(100) SrSnTe₂ surface in Fd3̄m; ML-r2SCAN+rVV10; ionization potential: 4.42 eV
(010) RaO₂·8H₂O surface in P2/c; ML-r²SCAN; ionization potential: 5.90 eV
(112) PIO₄ surface in C2/c; ML-r²SCAN; ionization potential: 7.52 eV
(110) Be₄Ga₃Si₂As₃Se₄ surface in P222₁; ML-r2SCAN+rVV10; ionization potential: 5.26 eV
(110) Sr₂CuO₃ surface in Immm; ML-r²SCAN; ionization potential: 3.93 eV
(150) Fr₅IBr₄ surface in Immm; ML-r2SCAN+rVV10; ionization potential: 5.23 eV
(110) NaBaHfSbO₆ surface in F4̄3m; ML-r²SCAN; ionization potential: 6.30 eV
(201̄) MgGa₂Al₂O₇ surface in P2₁/m; ML-r²SCAN; ionization potential: 7.15 eV
(100) K₃HTe surface in Pm3̄m; ML-r²SCAN; ionization potential: 3.30 eV
(011) LaRhO₄ surface in P2₁/c; ML-r²SCAN; ionization potential: 5.60 eV
Ni(NO3)2 in P21/c, (100) surface; ML-r2SCAN+U+rVV10; ionization potential: 7.97 eV
(010) Sr₅P₂O₂ surface in Ima2; ML-r²SCAN; ionization potential: 2.27 eV